Values estimated by a neural network

ML-r²SCAN run on Ca5Pt2Ag (space group I4/mcm) finished: perceptual lightness L* = 81.3
ML-r²SCAN run on Fe4AuSbO (space group Cmcm) finished: perceptual lightness L* = 76.9
ML-r²SCAN run on RhIr2Sn4 (space group C2/m) finished: perceptual lightness L* = 75.0
ML-r²SCAN run on SmCuGa (space group Pmna) finished: perceptual lightness L* = 75.7
ML-r²SCAN+rVV10 run on SrCuSnAs2 (space group C2/m) finished: perceptual lightness L* = 70.4
ML-r²SCAN run on LaNiAuAg2 (space group P4/nmm) finished: perceptual lightness L* = 81.3
ML-r²SCAN run on Ca3Mo4Ag (space group P4/mmm) finished: perceptual lightness L* = 78.4
ML-r²SCAN run on Sr4MgAg2Zn (space group R-3m) finished: perceptual lightness L* = 73.2
ML-r²SCAN run on La3Sc5NbGa11 (space group Cmcm) finished: perceptual lightness L* = 78.0
ML-r²SCAN run on NiTe3 (space group P2/m) finished: perceptual lightness L* = 85.6
ML-r²SCAN run on Y6In2PtAu15 (space group P4/mmm) finished: perceptual lightness L* = 81.3
ML-r²SCAN run on NaLa3Y6Nb2Ge3 (space group P-3m1) finished: perceptual lightness L* = 76.9
ML-r²SCAN run on Y2Pd2Al4Si (space group I4/mmm) finished: perceptual lightness L* = 74.3
ML-r²SCAN run on VMoZn4 (space group F-43m) finished: perceptual lightness L* = 80.2
ML-r²SCAN run on ZrScGeTe3O (space group P-6m2) finished: perceptual lightness L* = 71.2
ML-r²SCAN run on BaV4O6 (space group Cmcm) finished: perceptual lightness L* = 54.9
ML-r²SCAN run on PdPtMgMn (space group P4mm) finished: perceptual lightness L* = 81.1
ML-r²SCAN run on YAu3 (space group I4/mmm) finished: perceptual lightness L* = 81.8
ML-r²SCAN run on Sr12Ni6Ga (space group Im-3) finished: perceptual lightness L* = 76.9
ML-r²SCAN run on Co3NiP (space group Pm-3m) finished: perceptual lightness L* = 80.1
ML-r²SCAN run on La4In2N (space group I4/mmm) finished: perceptual lightness L* = 74.5
ML-r²SCAN run on Ca3In4Ga2 (space group C2/m) finished: perceptual lightness L* = 82.7
ML-r²SCAN run on PdAg8Zn2 (space group C2/m) finished: perceptual lightness L* = 91.9
ML-r²SCAN run on CaPdInP2 (space group I-4m2) finished: perceptual lightness L* = 69.1